# Approximate values from a learned model for known or invented materials

Task: estimate the ML-HSE06 on a learned potential's paths result for O hopping between interstitial positions in RbYHf2O6 (C2/m) (ion charge: 1, path: the easiest).
Answer: activation barrier for hopping 1.10 eV